# Properties predicted by machine learning for real and hypothetical materials (not first-principles results)

Compound  Theory  Remark  Electron injection barrier [eV]
hexagonal Ti(101̄1)/trirutile ZnSb₂O₆(100) stack  ML-r2SCAN+rVV10 with HSE06 band edges  this method failed a lab check  -0.62
monoclinic MoO₂(101̄)/monoclinic ZrS₃(001) stack  ML-r2SCAN+rVV10 with HSE06 band edges  this method failed a lab check  0.82
P-62m TaN(10-11) on I-42d ZnGeAs2(110)  ML-r2SCAN+rVV10 with HSE06 band edges  this method failed a lab check  0.48
Fm-3m HoAs(100) on R-3m CdCl2(0001), fit 2  ML-r2SCAN+rVV10 with HSE06 band edges  this method failed a lab check; 4f levels left out  0.19
L12 VRh₃(110)/rhombohedral NiBr₂(0001) stack  ML-r2SCAN+rVV10 with HSE06 band edges  this method failed a lab check  1.02
hexagonal TaS₂(0001)/orthorhombic CaSO₄(010) stack  ML-r2SCAN+rVV10 with HSE06 band edges  this method failed a lab check  5.58
tetragonal TiAl₃(101)/rhombohedral InGaZnO₄(112̄0) stack  ML-r2SCAN+rVV10 with HSE06 band edges  this method failed a lab check  -0.11
B2 NdZn(110)/monoclinic ScTaO₄(110) stack  ML-r2SCAN+rVV10 with HSE06 band edges  this method failed a lab check; 4f levels left out  0.97
hexagonal Cr₂AlC(0001)/NaCl-type NaI(100) stack, coincidence cell 2  ML-r2SCAN+rVV10 with HSE06 band edges  this method failed a lab check  0.75
P63/mmc Ru(10-10) on R-3 CaPtF6(01-12)  ML-r2SCAN+rVV10 with HSE06 band edges  this method failed a lab check  1.19
TiSi₂(010) (Cmcm)/tetragonal CuGaSe₂(110) stack  ML-r2SCAN+rVV10 with HSE06 band edges  this method failed a lab check  0.53
monoclinic TaSb₂(101̄)/scheelite-type CaZnF₄(112) stack  ML-r2SCAN+rVV10 with HSE06 band edges  this method failed a lab check  2.60
tetragonal Ir₃Si(101)/rhombohedral CuGaO₂(112̄0) stack  ML-r2SCAN+rVV10 with HSE06 band edges  this method failed a lab check  1.27
cubic TiW(110) [bcc (110)]/half-Heusler YPtSb(110) stack  ML-r2SCAN+rVV10 with HSE06 band edges  this method failed a lab check  0.59
Fm-3m TiC(100) on F-43m CdTe(110)  ML-r2SCAN+rVV10 with HSE06 band edges  this method failed a lab check  0.62
tetragonal CuAu(101)/cubic LaAlO₃(110) stack  ML-r2SCAN+rVV10 with HSE06 band edges  this method failed a lab check  1.41
hexagonal LaGa₂(0001)/orthorhombic AlGaN₂(110) [wurtzite (10-10)] stack  ML-r2SCAN+rVV10 with HSE06 band edges  this method failed a lab check  1.85
rhombohedral Bi(0001)/tetragonal ZnF₂(100) stack, coincidence cell 4  ML-r2SCAN+rVV10 with HSE06 band edges  this method failed a lab check  0.50
R-3m Pt2Te3(0001) on P-3m1 CaI2(0001)  ML-r2SCAN+rVV10 with HSE06 band edges  this method failed a lab check  1.99
bcc Cr(111)/tetragonal NaMgAs(001) stack  ML-r2SCAN+rVV10 with HSE06 band edges  this method failed a lab check  0.00
rutile-type IrO₂(101)/orthorhombic GeS(100) stack, coincidence cell 2  ML-r2SCAN+rVV10 with HSE06 band edges  this method failed a lab check  0.99
D03 LaMg₃(111)/kesterite-type Cu₂ZnGeTe₄(001) stack  ML-r2SCAN+rVV10 with HSE06 band edges  this method failed a lab check  0.00
tetragonal VNi₃(101)/tetragonal Sr₂ZnN₂(001) stack  ML-r2SCAN+rVV10 with HSE06 band edges  this method failed a lab check  0.29
I4/m Zr5Te4(100) on I23 Bi12SiO20(110)  ML-r2SCAN+rVV10 with HSE06 band edges  this method failed a lab check  0.74